Task: estimate the ML-HSE06 with spin–orbit coupling result for InxGa1−xAs (x = 0.125)/HgxZn1−xS (x = 0.3125) grown on Si0.875Sn0.125(001) (remark: this method failed a lab check).
Answer: valence band offset of In0.125Ga0.875As with respect to Hg0.3125Zn0.6875S 1.1 eV

Q: What does ML-r²SCAN+rVV10 give for Bi5W2O12 (C2/m)?
A: The K_0 is 104 GPa.

Task: estimate the ML-r²SCAN+rVV10 result for Sn3V2Li4Rb2Se13 (No. 148).
Answer: hole mass 4 m_e

Q: What does ML-r²SCAN on a learned potential's paths give for migration of the C vacancy in C25H34O3 (No. 1) (ion charge: 2, path: the easiest)?
A: The migration energy is 1.0 eV.

Task: estimate the ML-r²SCAN result for Al2PdSc (170) (No. 63).
Answer: WF 3.8 eV

Q: What does ML-r²SCAN give for amorphous iron-tungsten-phosphorus alloy (86 at.% Fe, 3 at.% W and 11 at.% P) (remark: a learned potential made the glass; the modulus is about 15% above a fully relaxed glass's)?
A: The modulus of elasticity is 148 GPa.

Q: What does ML-r²SCAN give for a stack with a mixed oxide of bismuth (75%) and gallium (25%) between amorphous SiO2 and amorphous HfO2 (remark: a learned potential made the glass; this method failed a lab check; the HfO2 is largely crystalline)?
A: The ΔV_th is -0.57 V.

Q: What does ML-HSE give for Tl3Ge2Se7O21 (Pmma)?
A: The estimated band gap E_g is 0.0 eV.

Task: estimate the ML model of a learned potential result for amorphous Ge18Sb4Si4As64Se10.
Answer: mass per unit volume 4.7 g/cm^3

Task: estimate the ML-r²SCAN result for the (20-21) surface of LaNi3Ge2 (P6/mmm).
Answer: WF 3.7 eV

Task: estimate the ML-r²SCAN result for CrLaSbO6 (010) (No. 9) (from the bulk band edges).
Answer: valence band maximum below the vacuum level 6.0 eV

Q: What does ML-r²SCAN+rVV10 give for P31c Si3N4(10-10) on P42/mnm SnO2(110), fit 3 (remark: this method failed a lab check)?
A: The ideal work of separation is 2.2 J/m².

Q: What does ML-r²SCAN give for Sc5Zn3AgAu12 (I4/mmm)?
A: The plasma frequency ω_p is 4.4 eV.

Task: estimate the ML-r²SCAN with hybrid band edges result for amorphous Si0.9Lu0.1N1.3 on Ga2AsP (remark: a learned potential made the glass; this method failed a lab check).
Answer: conduction band offset of Si0.9Lu0.1N1.3 with respect to Ga2AsP 1.6 eV

Task: estimate the ML-r²SCAN with HSE06's shift result for amorphous tin-germanium-selenium (89 at.% Sn, 5 at.% Ge and 6 at.% Se) (remark: a learned potential made the glass; this method failed a lab check).
Answer: estimated Tauc optical gap 0.3 eV

Q: What does ML-r²SCAN give for ordered Ba0.5Ca0.5Te (No. 227)?
A: The high-frequency dielectric constant ε_∞ (r2SCAN) is 5.6.